Estimates from a network trained on simulations:

With ML-r2SCAN+rVV10 with HSE06 band edges, we obtain for the 1L BiOI/Pd(111) interface (remark: this method failed a lab check) an n-SBH of -0.24 eV.
Calculations on Sn(100) on NaCl(001) (rock salt structure) with ML-r2SCAN+rVV10 with HSE06 band edges yield an n-SBH of 3.13 eV.
Calculations on tetragonal Cu2WO6 (P42/mnm) with ML-HSE06 yield a predicted electronic band gap of 1.38 eV.
Calculations on rhombohedral Np2Al3OI9 (R-3) with ML-r2SCAN yield a K_0 of 9.9 GPa.
With ML-HSE06, we obtain for trigonal YGeBTe5 (P31) a predicted electronic band gap of 1.03 eV.
Calculations on In0.21Ge0.27Sb0.22Te0.3 glass with ML-r2SCAN with HSE06's shift (remark: a learned potential made the glass; this method failed a lab check) yield a predicted Tauc optical gap of 0.27 eV.
Calculations on cubic CaLaMg2 (Fm-3m) with ML-r2SCAN yield a predicted electronic band gap of 0.00 eV.
Calculations on Si0.5Y0.43B0.07O1.75 glass with ML-r2SCAN+rVV10 (remark: a learned potential made the glass) yield a ΔE_form of -3.34 eV per atom.
With ML-r2SCAN+rVV10 with HSE06 band edges, we obtain for monolayer MoTe2 on NbS2 (remark: this method failed a lab check) an n-SBH of 1.41 eV.
With ML-r2SCAN+rVV10, we obtain for the (112) surface of SrZnSe2 (P-4m2) (from the bulk band edges) an ionization energy of 4.84 eV.
Calculations on W on Mg's site in MgIn2SnAs4 (I-42m) (in the growth that favours it most) with ML-r2SCAN+rVV10 with HSE06 band edges (remark: further charges may be stable) yield a formation energy (E_F = E_g/2) of 2.41 eV.
With an ML model of a learned potential, we obtain for As0.15Te0.11S0.74 glass a volumetric mass density of 2.90 g/cm³.
With ML-r2SCAN+rVV10, we obtain for hexagonal Ti5SiSb3 (P63/mcm) (remark: without LO-TO splitting) a maximum zone-center phonon frequency (no LO-TO splitting) of 412 cm^-1.
Calculations on orthorhombic LaCuZn3 (Cmcm) with ML-r2SCAN+rVV10 yield a formation energy from the elements of -0.28 eV per atom.
With ML-r2SCAN, we obtain for the neutral Se vacancy in rhombohedral Lu6SeO12 (R-3) (Se-rich) a defect formation enthalpy ΔH_f of 9.04 eV.
With ML-r2SCAN+U, with HSE06's ε∞, we obtain for monoclinic Li4CuNi3(SeO4)4 (Pm) a static ε_r of 7.7.
With ML-r2SCAN+rVV10, we obtain for P-6m2 MoC(10-10) on Pmn21 Cu2CdGeS4(010) (remark: this method failed a lab check) a work of separation of 1.06 J/m^2.
Calculations on CaPt2Ge2 (C2/m) with ML-r2SCAN yield a shear modulus of 35.3 GPa.
With ML-r2SCAN+rVV10 with HSE06 band edges, we obtain for Mg2Ge(111) covered by Zr(0001) (remark: this method failed a lab check) an n-SBH of -0.05 eV.
Calculations on a Co dopant on a Hf site in triclinic ordered Hf0.875Zr0.125O2 (P-1) with ML-HSE06 (remark: further charges may be stable) yield a (0/-) thermodynamic transition level above the valence band edge of 0.81 eV.
With ML-HSE06, we obtain for tetragonal Sr7Cu8InO16 (I-4m2) a predicted electronic band gap of 0.03 eV.
With ML-r2SCAN, we obtain for triclinic MoNSeO7(001) (P-1) (from the bulk band edges) an ionization energy of 8.23 eV.
With ML-r2SCAN, we obtain for tetragonal Ti2Ta2Co(110) (I4/mmm) a surface energy per unit area of 2.30 J/m^2.
Calculations on trigonal LiZn2ScS4(01-12) (P-3m1) with ML-r2SCAN+rVV10 yield an ionization energy of 5.82 eV.